# Output of a DFT surrogate for possibly hypothetical materials (not calculations)

According to ML-r²SCAN, SrYGe4N7 (P63mc) has an optical refractive index of 2.31.
According to ML-HSE06, Ca2YBiTe3O2 (P63/mmc) has an optical refractive index of 3.02.
According to ML-r²SCAN, orthorhombic Ca2GeO4 (Fddd) has an optical refractive index of 1.77.
At the ML-r²SCAN level, monoclinic Ca2CuNbO6 (P21/c) shows an optical refractive index of 2.85.
According to ML-r²SCAN, SrAlTaO5 (C2/c) has an optical refractive index of 1.91.
According to ML-r2SCAN and r2SCAN+rVV10, orthorhombic PtGeS3Se (Cmc21) has an optical refractive index of 3.18.
At the ML-HSE06 level, tetragonal LaBe2GeBiO7 (P-421m) shows an optical refractive index of 2.00.
According to ML-r²SCAN, cubic TcTeS (F-43m) has an optical refractive index of 4.40.